Machine-learning estimates, not calculations

Formula  Theory  Remark  Work of separation W_sep [J/m2]
TaN(10-10) [P-6m2] on a SnF4(001) [I4/mmm] substrate  ML-estimated r²SCAN+rVV10  this method failed a lab check: work of separation  0.5
BaB2Se6(001) [Cmce] on a SrSnO3(001) [Pnma] substrate  ML-estimated r²SCAN+rVV10  -  0.5
GaP(110) [F-43m] on a SrCN2(01-12) [R-3m] substrate  ML-estimated r²SCAN+rVV10  -  1
P63/mmc Zn(10-10) on P3221 SiO2(10-11)  ML-estimated r²SCAN+rVV10  this method failed a lab check: work of separation  1.6
Zn(0001) [P63/mmc] on a HfRu(111) [Pm-3m] substrate  ML-estimated r²SCAN+rVV10  -  3.5
CoAl(110) [Pm-3m] on an In2O3(110) [Ia-3] substrate  ML-estimated r²SCAN+rVV10  this method failed a lab check: work of separation  2.3
AgScSe2(10-12) [P-3m1] on an YCuS2(100) [Pnma] substrate  ML-estimated r²SCAN+rVV10  -  0.8
AgScSe2(0001) [P-3m1] on a GaAs(111)B [F-43m] substrate  ML-estimated r²SCAN+rVV10  -  1.3
TaSe3(10-1) [P21/m] on a LuPO4(100) [I41/amd] substrate  ML-estimated r²SCAN+rVV10  this method failed a lab check: work of separation  0.3
FeRh(100) [Pm-3m] on a Rb2TeCl6(111) [Fm-3m] substrate  ML-estimated r²SCAN+rVV10  this method failed a lab check: work of separation  1.9
KTbS2(10-14) [R-3m] on a LaYO3(001) [Pnma] substrate  ML-estimated r²SCAN+rVV10  -  1
HfC(100) [Fm-3m] on a NiSi(011) [Pnma] substrate  ML-estimated r²SCAN+rVV10  -  2.7
F-43m InP(110) on F-43m BeS(110)  ML-estimated r²SCAN+rVV10  -  0.3
PbClF(001) [P4/nmm] on a ScF3(100) [Pm-3m] substrate  ML-estimated r²SCAN+rVV10  -  0.5
LaSeF(10-12) [P63/mmc] on a Si3N4(10-10) [P63/m] substrate  ML-estimated r²SCAN+rVV10  -  1.7
Pt6Si5(001) [P21/m] on a HfO2(111) [Fm-3m] substrate  ML-estimated r²SCAN+rVV10  this method failed a lab check: work of separation  1.5
Pt(001)/YAlO3(010) interface  ML-estimated r²SCAN+rVV10  this method failed a lab check: a work of adhesion's change between two substrates  2.4
Cu3Ge(001) [Pmmn] on an In(110) [I4/mmm] substrate  ML-estimated r²SCAN+rVV10  -  1.7
ThO2(111) [Fm-3m] on a PtS(110) [P42/mmc] substrate  ML-estimated r²SCAN+rVV10  -  0.7
Mg(0001)/polar orthorhombic hafnia-structured ZrO2(110) interface  ML-estimated r²SCAN+rVV10  this method failed a lab check: a work of adhesion's change between two substrates  1.1
ZrPtGe(100) [Pnma] on a LaRu2(100) [Fd-3m] substrate  ML-estimated r²SCAN+rVV10  -  3.7
P42/mnm CrO2(101) on Fm-3m LaMg3(111)  ML-estimated r²SCAN+rVV10  -  4
NbAs(001) [I41md] on a Ni2Si(100) [Pnma] substrate  ML-estimated r²SCAN+rVV10  -  4.5
P4/mcc NbTe4(110) on Pm-3m AuZn(110)  ML-estimated r²SCAN+rVV10  -  0.8
Hf5Ge3(0001) [P63/mcm] on a Ti2O(0001) [P-3m1] substrate  ML-estimated r²SCAN+rVV10  -  3.9
Co2Al9(101) [P21/c] on a SrMg2Sb2(0001) [P-3m1] substrate  ML-estimated r²SCAN+rVV10  this method failed a lab check: work of separation  1.4
ZrRh3(100) [Pm-3m] on a RbF(100) [Fm-3m] substrate  ML-estimated r²SCAN+rVV10  this method failed a lab check: work of separation  1
Fm-3m Ag(110) on P42/mnm RuIn3(101)  ML-estimated r²SCAN+rVV10  this method failed a lab check: work of separation  2.1
CoPt(001) [P4/mmm] on a NiB(111) [Cmcm] substrate  ML-estimated r²SCAN+rVV10  -  4.5
Cr5B3(101) [I4/mcm] on a Rh2O3(100) [Pbcn] substrate  ML-estimated r²SCAN+rVV10  this method failed a lab check: work of separation  4
MoSi2(101) [I4/mmm] on a SmRh(100) [Pm-3m] substrate  ML-estimated r²SCAN+rVV10  -  4.4
LaMg2(100) [Fd-3m] on a NbC(100) [Fm-3m] substrate  ML-estimated r²SCAN+rVV10  -  2.1